Approximate values: calculated results with some random noise added.

The segregation energy (from the interior of GaAs) for beryllium substituted for aluminum or gallium at the interface between AlAs and the GaAs(001) substrate (sheet concentration of 1.56×10¹⁴ atoms/cm²), according to approximate HSE06, is 0.03 eV.
In the approximate r2SCAN (Ansatz, relaxing) description of the second configuration of the Cu Σ19(116) GB with interstitial O at site 1, the segregation energy per defect is about -0.96 eV.
The table lists the approximate HSE06 binding energy (positive if they attract) (between neutral defects) for the C_N–B_Si complex in sinoite (Si₂N₂O) (remark: B_Si–C_N can rearrange into a lower defect) as 1.0 eV.
The approximate PBE0 functional places the transition level above valence band (-1/-2) for the Liᵢ–Ca_Hf complex in monoclinic HfO₂ (P2₁/c) (remark: at or just beyond a band edge in HSE06) at about 6.30 eV.
In this work, the hole barrier from the lower sheet into the upper for the tin diselenide/MoSeTe vdW heterojunction (remark: unreliable, as it has next to no gap; this method failed a lab check: barrier for holes) at the approximate r2SCAN+rVV10 with HSE06 band edges level is 1.46 eV.
